Read every value below as a machine-learned estimate of what the stated method would give, not as a calculation or measurement. Some random noise has been added.

Using ML-predicted r2SCAN+rVV10, we find that the work of separation after relaxation for the TiAl(101)/Hf-ended SrHfO3(010) (orthorhombic perovskite type) stack with 10.0 atoms/nm² of carbon between the layers (remark: this method failed a lab check: a work of adhesion's change between two substrates) is 1.3 J m-2.
Our ML-predicted r2SCAN+rVV10 estimate of the relaxed separation work for the In(101)/TiSi(210) (FeB type) interface after the addition of 11.7 atoms/nm² of fluorine (remark: this method has passed no lab check, and failed one on pairs that react) is 0.8 J m-2.
The predicted relaxed separation energy per unit area for an interface holding fluorine at 1/2 monolayer coverage between Au(111) and TiN(001) (rock salt type) (remark: this method has passed no lab check, and failed one on pairs that react), using ML-predicted r2SCAN+rVV10, is 0.5 J m-2.
If ML-predicted r2SCAN+rVV10 is used for RuAl(110) on Al2O3(100) (β-gallia structure) with 5.1 silicon atoms per square nanometre trapped beneath the film (remark: this method failed a lab check: a work of adhesion's change between two substrates), the resulting relaxed separation work is 0.2 J m-2.
[ML-predicted DFT (r2SCAN)] The film-substrate work of separation (including relaxation, with the impurity remaining on the surface where it is more stable) for Tl(0001) on HfO2(210) (polar orthorhombic hafnia structure) with nitrogen at 1.67 monolayer coverage trapped beneath the film (remark: not checked against measurements) is 0.4 J m-2.
For the Co(0001)-on-LiF(001) (rock salt type) interface carrying 4.8 atoms/nm² of sulfur (remark: this method failed a lab check: a work of adhesion's change between two substrates), the relaxed work of separation (impurity left on the energetically preferred surface) expected from ML-predicted r2SCAN+rVV10 is 0.31 J m-2.
The work of separation (relaxed separated slabs minus the joined interface, per unit area, with the impurity on its preferred side) obtained with ML-predicted DFT (r2SCAN) for Na(110)/Sc2O3(110) (bixbyite type) with boron at a dose of 1.2e15 cm^-2 between film and substrate (remark: not checked against measurements) is about 1.24 J m-2.
The ML-predicted r2SCAN+rVV10 functional places the work of separation for K(110) deposited over zirconium impurities at 3.7e14 cm⁻² on PtSi(210) (MnP type) (remark: this method has passed no lab check, and failed one on pairs that react) at about 0.87 J m-2.
If you need the work of adhesion (energy per area to part the interface into relaxed surfaces, leaving the impurity where the energy is lower) for W(110) on HfO2(210) (polar orthorhombic hafnia structure) with silicon impurities at 6.1e14 cm⁻² between them (remark: not checked against measurements), ML-predicted DFT (r2SCAN) gives about 1.08 J m-2.
If you need the work of separation (relaxed, with the impurity staying on whichever surface gives the lower energy) for a layer of W(110) on a substrate of LaPO4(010) (monazite type) with 9.3 chlorine atoms per square nanometre sandwiched between them (remark: this method failed a lab check: a work of adhesion's change between two substrates), ML-predicted r2SCAN+rVV10 gives about 0.3 J m-2.
Entry for the In(101)/N-ended Ta2N(-12-11) (ε-Fe2N type) boundary decorated with 0.73 ML of sulfur (remark: this method has passed no lab check, and failed one on pairs that react): ML-predicted r2SCAN+rVV10 relaxed work of separation (cost per unit area of detaching the film, with the impurity on the more favourable face) = 0.2 J m-2.
The predicted work of adhesion (energy per area to part the interface into relaxed surfaces, leaving the impurity where the energy is lower) for CuPd(110) on In2O3(110) (bixbyite structure) with manganese at a coverage of 2/3 ML trapped beneath the film (remark: not checked against measurements), using ML-predicted DFT (r2SCAN), is 2.75 J m-2.
With exchange and correlation described by ML-predicted r2SCAN+rVV10, the relaxed interfacial work of separation for Ag(001) bonded to PtCoO2(01-12) (delafossite type) with 3.5 atoms of carbon per square nanometre in between (remark: this method has passed no lab check, and failed one on pairs that react) is 1.74 J m-2.
For the impurity-modified work of separation for NiAl(110) on HfO2(111) (baddeleyite structure) with boron at a coverage of 0.35 ML trapped beneath the film (remark: this method failed a lab check: a work of adhesion's change between two substrates), the ML-predicted r2SCAN+rVV10 value is 1.9 J m-2.
With the ML-predicted r2SCAN+rVV10 functional, the relaxed work of separation for TiN(001)/Ta-ended Ta2AlC(0001) (211 MAX type) with 7.2 atoms/nm² of nitrogen between film and substrate (remark: this method has passed no lab check, and failed one on pairs that react) works out to 1.8 J m-2.
The short answer is that the ML-predicted DFT (r2SCAN) interfacial work of separation (both surfaces relaxed, impurity retained by the one that binds it more strongly) for Sr(111) on N-ended Ta2N(-12-11) (ε-Fe2N type) with a sheet density of 1.1e15 nitrogen atoms per cm² trapped beneath the film (remark: not checked against measurements) is 2.3 J m-2.
In this work, the film-substrate work of separation (including relaxation, with the impurity remaining on the surface where it is more stable) for the TiN(001)/Ta2C(01-11) (anti-CdI2 type) boundary decorated with 3.8 atoms of sulfur per square nanometre (remark: this method has passed no lab check, and failed one on pairs that react) at the ML-predicted r2SCAN+rVV10 level is about 0.7 J m-2.
If ML-predicted DFT (r2SCAN) is used for Cu(001) on ZrO2-ended BaZrO3(001) (cubic perovskite type) with a sheet density of 3.4e14 carbon atoms per cm² between them (remark: not checked against measurements), the resulting film-substrate work of separation (including relaxation, with the impurity remaining on the surface where it is more stable) is 0.8 J m-2.
